About these data: all values are estimated by a machine-learned model of the named method and are neither calculated nor measured. Some random noise has been added.

Estimated segregation energy per atom (most stable interface position minus a position inside the semiconductor) for Mg on a host lattice site at the junction of VSi2 and Ge(001) (remark: an idealized interface) (estimated r2SCAN): -1.2 eV.
Within the estimated r2SCAN approximation, the interfacial segregation energy (energy at the preferred interface site, taking the semiconductor interior as zero) for H at an interstitial site at the buried interface of TaC-covered Ge(110) (remark: an idealized interface) takes the value -0.7 eV.
For a system consisting of a single P atom replacing Si at the interface of Si(001) with an overlayer of amorphous Si0.7Ge0.3O2 (remark: an idealized interface; a learned potential made the glass), the estimated r2SCAN segregation energy is -0.8 eV.
Modelling an interstitial Au atom located at the SiGe(110)/NbPt2 boundary (remark: an idealized interface) with estimated r2SCAN, one finds that the interface segregation energy (referenced to the dopant inside the semiconductor, negative if the best interface site attracts it) is about -3.1 eV.
Estimated dopant segregation energy (best interface site relative to the semiconductor interior, negative if the interface is preferred) for W on SiGe(110) with one vanadium atom in an interstitial position at the interface (remark: an idealized interface) (estimated r2SCAN): -2.7 eV.
The estimated r2SCAN result for the segregation energy (minimum dopant energy over interface sites minus its energy within the semiconductor) of NiSi2 on Si(110) with one Nb atom in an interstitial position at the interface (remark: an idealized interface) is about -1.9 eV.
For the NbH2 (relaxed from COD 9009022)/Si(110) interface with one Zn atom in an interstitial position (remark: an idealized interface), the dopant segregation energy (positive if the dopant prefers the semiconductor interior to every interface site) expected from estimated r2SCAN is -2.1 eV.
At the estimated r2SCAN level, the interface segregation energy for the Sb_Si substitutional defect at the boundary between Si(001) and a film of NiGe (remark: an idealized interface) is -0.6 eV.
With exchange and correlation described by estimated r2SCAN, the dopant segregation energy (best interface site relative to the semiconductor interior, negative if the interface is preferred) for a substitutional B atom at the interface of SiGe(001) with an overlayer of Mo2C (remark: an idealized interface) is about -0.9 eV.
With the estimated r2SCAN functional, the segregation energy per atom (most stable interface position minus a position inside the semiconductor) for interstitial Ru where IrSi (MnP type) meets SiGe(001) (remark: an idealized interface) works out to -1.4 eV.
With the estimated r2SCAN functional, the bulk-to-interface segregation energy for a single Cu interstitial at the interface between TiPt8 and Si(110) (remark: an idealized interface) works out to -0.97 eV.
